Machine-learning estimates, not calculations

Ba occupying one Zr site and the Ag-on-Zr substitution on neighbouring sites in monoclinic ZrO2 was studied in ML-predicted HSE06 (remark: shallow levels aren't counted), where its -1/-2 charge-state transition energy above the VBM equals 1.84 eV.

The 1NN complex of substitutional In on the Sc site with the Fe_i defect in cubic Sc2O3 (Ia-3) was studied in estimated HSE06 (remark: shallow levels aren't counted), where its depth of the +3/+2 level below the CBM equals 4.15 eV.

Ga on N's site next to Sn on Si's site in β-Si3N4 was studied in estimated HSE06 (remark: shallow levels aren't counted), where its thermodynamic charge transition level (+1/0) from the valence band equals 2.19 eV.

F-site O with an adjacent F vacancy carrying total charge +2 in orthorhombic YF3 was studied in ML-r2SCAN, where its migration barrier equals 0.65 eV.

Within ML-predicted HSE06, vacancy-assisted Sn on Cd sites (with V_Cd), q = -2 in CdTe (F-43m) (zinc-blende) is found to have a rate-limiting migration barrier of 1.44 eV.

The 0 state of Co on interstitial sites in ZnSe (F-43m) (zinc-blende) was studied in ML-estimated r2SCAN, where its rate-limiting migration barrier equals 0.27 eV.

Within ML-HSE06, fluorine at a phosphorus site paired with a lithium atom at an interstitial site in zinc-blende InP is found to have a pair binding energy for a Fermi level at the conduction band's bottom of 0.52 eV.

The Ge_Si-Zn_Ge complex in SiGe, ordered as zinc blende (the real alloy is random) was studied in ML-predicted HSE06, where its binding energy, neutral complex from neutral partners equals 0.07 eV.